Values estimated by a neural network for possibly hypothetical materials (not calculations).

body-centered cubic aluminum, dilute Y dopant | ML-DFT (r2SCAN) | heat of solution from its element -0.67 eV
Be₂ThB₂O₇ in Pmn2₁, orthorhombic | ML-DFT (r2SCAN) | shear modulus 121 GPa
cubic PtAl (100) on top of trigonal SnSe₂ (0001) | ML-r2SCAN+rVV10 with HSE06 band edges (remark: this method failed a lab check) | electron barrier 0.17 eV
SNdBr in R3̄m, rhombohedral | ML-r2SCAN+rVV10 | mean lattice thermal conductivity with one isotope of each element at 300 K by the Boltzmann equation in r2SCAN 3.2 W/(m K)
C12H14CuN4O4 in P21/c | ML-r2SCAN+rVV10 | electron effective mass 24.5 m_e
amorphous B19Mo47W13N21 | ML-DFT (r2SCAN) (remark: a learned potential made the glass) | density 10.09 g/cm³
BiIn₃Te₆ in P1̄, triclinic, Te_{Bi} center, in the growth limit that most favours this defect | ML-r2SCAN with HSE06 band edges (remark: further charges may be stable) | formation energy with Fermi level in mid gap 0.54 eV
K₂NiWO₂(SbO₄)₂ in P4₁2₁2, tetragonal | ML-r2SCAN+U | electron effective mass 0.85 m_e
Cmcm ScSi(111) on I23 Bi12GeO20(110) | ML-r2SCAN+rVV10 with HSE06 band edges (remark: this method failed a lab check) | electron barrier 0.83 eV
(110)-oriented SrPtIn surface in Pnma, orthorhombic | ML-RPBE | adsorption energy of O by RPBE -0.39 eV
Zr₃SnC in Cmcm, orthorhombic | ML-DFT (r2SCAN) | shear modulus 80 GPa
LuSnF₇ in P2₁/c, monoclinic | ML-DFT (r2SCAN) | formation energy -3.46 eV/atom
(011̄1)-oriented TiWC₂ surface in R3m, rhombohedral | ML-DFT (r2SCAN) | surface energy 3.10 J/m2
Ba₃Sn₂As₄ in P4̄m2, tetragonal | ML-r2SCAN+rVV10 | electron effective mass 0.47 m_e
(001)-oriented KSn₄As₅ surface in C2/m, monoclinic | ML-r2SCAN+rVV10 | surface energy 0.34 J/m2
Ba2Si3O8 in P21, N on O's site, in the growth that favours it most | ML-r2SCAN with HSE06 band edges (remark: further charges may be stable) | formation energy with Fermi level in mid gap 1.51 eV